ML-rev-vdW-DF2 gives Sc4GaSe2S in P2/m a crystal density of 4.62 g/cc.